Surrogate-model predictions

4H-SiC, Mg on Si's site next to S on C's site
functional: ML-predicted HSE06
binding energy of the neutral pair: 6.18 eV

HfO2 (Pca21), As on O's site next to Ti on Hf's site
functional: surrogate HSE06
fixed-charge binding energy (q = -3): 0.02 eV

monoclinic ZrO2, interstitial Ta atom, q = +3
functional: surrogate HSE06
long-range migration barrier: 2.4 eV

corundum (Al2O3), Cl at a site normally held by O directly beside substitutional Mo on the Al site
functional: ML-estimated HSE06
remark: shallow levels aren't counted
ε(-2/-3) − E_V: 7.87 eV

wurtzite GaN, C_Ga substitution paired with interstitial Li
functional: estimated HSE06
remark: shallow levels aren't counted
+1/0 level, VBM-referenced: 2.9 eV